Estimated by a model fitted to DFT

zinc-blende InP in F-43m, Al on In's site next to interstitial N | surrogate HSE06 | pair binding energy (Al_In(0) + N_i(0) → Al_In–N_i(0)): 0.41 eV
silicon, nearest-neighbour pair of Li at an interstitial site and a single Te atom replacing Si | ML-HSE06 | energy released by the reaction Te_Si(+1) + Li_i(+1) → Te_Si–Li_i(+2): -0.24 eV
monoclinic HfO2, extra Na atom between lattice sites next to F at a site normally held by O | estimated HSE06 | fixed-charge binding energy (q = +2): -0.17 eV
wurtzite GaN, Ca_Ga-N_i pair | surrogate HSE06 | fixed-charge binding energy for Ca_Ga(0) + N_i(+2) → Ca_Ga–N_i(+2): 1.92 eV
diamond, substitutional K on the C sublattice paired with Sn in place of one C atom | ML-predicted HSE06 | binding energy of the complex formed via K_C(+1) + Sn_C(0) → K_C–Sn_C(+1): 4.4 eV
4H-SiC, single Co interstitial immediately neighbouring Li at an interstitial site | ML-estimated HSE06 | binding energy with the Fermi level at mid-gap: -0.08 eV
HfZrO4 in Pc, nearest-neighbor pair of Sc replacing a Zr atom and Al replacing a Hf atom, an ordered alloy | surrogate HSE06 | energy lowering upon pairing, Al_Hf(0) + Sc_Zr(0) → Al_Hf–Sc_Zr(0): 1.12 eV
β-Ga2O3 in C2/m, one Al atom in place of a host Ga atom as a nearest neighbour of Ba on the Ga sublattice | ML-HSE06 | charge-conserving binding energy for Al_Ga(0) + Ba_Ga(+1) → Al_Ga–Ba_Ga(+1): 0.23 eV
2H-WSe2 in P63/mmc, Al replacing a W atom next to As on the W site | surrogate HSE06 | energy gain upon Al_W(0) + As_W(0) → Al_W–As_W(0): 0.61 eV
fluorite CeO2, nearest-neighbor pair of a copper interstitial and nitrogen in place of one oxygen atom | estimated HSE06 | fixed-charge binding energy for N_O(-1) + Cu_i(+2) → N_O–Cu_i(+1): 0.95 eV
hexagonal La2O3 in P-3m1, complex of C on the O site and Li at a La site | estimated HSE06 | fixed-charge binding energy for C_O(+4) + Li_La(-2) → C_O–Li_La(+2): 2.88 eV
wurtzite AlN in P63mc, W_Al substitutional defect immediately neighbouring substitutional Ta on the Al site | ML-estimated HSE06 | binding energy for Ta_Al(0) + W_Al(0) → Ta_Al–W_Al(0): 1.26 eV
α-quartz SiO2, Re_Si-K_i pair | estimated HSE06 | reaction energy gain for Re_Si(-1) + K_i(+1) → Re_Si–K_i(0): 1.88 eV
c-diindium trioxide, W incorporated on the In sublattice complexed with a vanadium interstitial defect | ML-estimated HSE06 | binding energy of the complex (E_F at midgap, positive means attraction): -2.61 eV
hafnon, HfSiO4, Re on Si's site next to interstitial Si | surrogate HSE06 | equilibrium binding energy at the valence band's top: -3.41 eV
alpha-Al2O3 in R-3c, H interstitial in the first coordination shell of In occupying one Al site | estimated HSE06 | binding energy (positive if they attract) (In_Al(0) + H_i(+1) → In_Al–H_i(+1)): 0.15 eV
rutile tin(IV) oxide in P4_2/mnm, no. 136, defect pair of vanadium in an interstitial position and lutetium on the tin site | ML-predicted HSE06 | pair binding energy for Lu(Sn) (q = -1) + vanadium(i) (q = +3) ⇌ (Lu(Sn)–vanadium(i)) (q = +2) (energy cost of separating the pair): 1.74 eV
h-BN in P63/mmc, nearest-neighbor pair of a K atom at an interstitial site and an In_B substitution | ML-HSE06 | binding energy (positive if they attract) (In_B(0) + K_i(+1) → In_B–K_i(+1)): 0.66 eV
quartz-type GeO2, Zr occupying one Ge site next to the H interstitial | ML-HSE06 | reaction energy gain for Zr_Ge(0) + H_i(+1) → Zr_Ge–H_i(+1): 0.26 eV
monoclinic ZrO2, complex of beryllium replacing a zirconium atom and selenium in place of one oxygen atom | surrogate HSE06 | neutral complex dissociation energy: 3.47 eV
rock-salt MgO, single B atom replacing Mg as a nearest neighbour of C occupying one Mg site | estimated HSE06 | binding energy of the complex formed via B_Mg(+1) + C_Mg(+2) → B_Mg–C_Mg(+3): 0.86 eV
InGaZnO4 in P2/m, P_Ga-V_Ga complex, an ordered alloy | ML-predicted HSE06 | charge-conserving binding energy for P_Ga(+2) + v_Ga(-3) → P_Ga–v_Ga(-1): 2.5 eV
zinc-blende GaAs, Ti atom occupying a Ga site paired with an extra, interstitial Li atom | ML-predicted HSE06 | binding energy of the complex formed via Ti_Ga(0) + Li_i(+1) → Ti_Ga–Li_i(+1): 0.05 eV
zinc-blende GaSb, first-neighbour pair formed by the Sb vacancy and one W atom in place of a host Ga atom | ML-estimated HSE06 | binding energy with the Fermi level at the conduction band's bottom: 1.07 eV